crystal, symmetry, functional, remark, result
"amorphous Al–Ba–Si–Ca–O (20.5 at.% Al, 9.8 at.% Ba, 7.8 at.% Si, 2.9 at.% Ca and 59 at.% O)", -, ML-r2SCAN+rVV10, a learned potential made the glass, Young's modulus 72 GPa
InTaO4, Pbcn, "ML-r2SCAN, quasi-harmonic to first order", -, mean linear thermal expansion at 300 K by r2SCAN 3.9 10⁻⁶/K
ZrOTe, "P2_13, no. 198", ML-DFT-r2SCAN, -, static dielectric constant 21.6
amorphous La88Mo12 oxide, -, ML-r2SCAN+rVV10, a learned potential made the glass, density 6.19 g/cm³